| Compound | Symmetry | Theory | Effective mass of holes [m0] |
|---|---|---|---|
| FeTe3Br | No. 53 | ML-r2SCAN | 1.96 |
| KHf2(AsO4)3 | No. 167 | ML-r2SCAN | 3.3 |
| TlCsI4 | No. 14 | ML-r²SCAN+rVV10 | 1.68 |
| BiHgTeI | No. 156 | ML-r²SCAN+rVV10 | 0.68 |
| C15H8I2OS | No. 4 | ML-r²SCAN+rVV10 | 5.5 |
| cesium triborate | No. 33 | ML-r2SCAN | 10.5 |
| Cs2AuF8 | C2/m | ML-r2SCAN | 18.7 |
| Sr3Ca2As22 | No. 14 | ML-r²SCAN+rVV10 | 1.25 |
| Pb3GeBr8 | No. 166 | ML-r²SCAN+rVV10 | 1.84 |
| NpVSnBr3Cl4 | No. 1 | ML-r²SCAN+U+rVV10 | 9.0 |
| HfAs8O18 | No. 15 | ML-r2SCAN | 2.87 |
| CsLaGe(CN2)4 | No. 82 | ML-r2SCAN | 4.2 |